Machine-learning estimates, not calculations

ML-estimated r2SCAN+rVV10 run on Ag2F(01-11)/CoSi(100) interface finished: interfacial work of separation = 1.97 J m⁻²
ML-estimated r2SCAN+rVV10 run on Fm-3m Rb2O(110) on Fm-3m CaO(100) finished: interfacial work of separation = 0.51 J m⁻²
ML-estimated r2SCAN+rVV10 run on BaNb4O6(100)/PtAl(110) interface finished: interfacial work of separation = 2.63 J m⁻²
ML-estimated r2SCAN+rVV10 run on Fm-3m Rh2P(110) on R-3m NaScO2(10-14) (remark: this method failed a lab check: work of separation) finished: interfacial work of separation = 0.65 J m⁻²